Estimates, from a fitted model

compound | ML-estimated formation enthalpy [eV/atom]
Cs2U2O7: -3.07
Ga$_2$U$_3$: -0.26
Cu$_4$NpO$_5$: -1.50
US5Se: -0.80
neptunium diselenide (NpSe$_2$): -1.59
Pb$_3$Th$_5$: -0.49
ThNa3Ga3O8: -2.50
Ac$_2$Cl$_4$I$_6$Pb: -1.66
Zr$_{0.95}$Th$_{0.05}$N$_{0.56}$: -1.49
Np$_{0.6975}$Zr$_{0.2325}$Se$_2$ [P-3m1, #164]: -1.47
NaPo: -0.63
K4U5O17: -3.08
Br$_4$SiU [I4$_1$/amd, #141]: -1.36
UH8N2O4: -1.16
Fe$_6$Lu$_2$Po$_2$Y$_3$: -0.44
UMn2O6: -2.64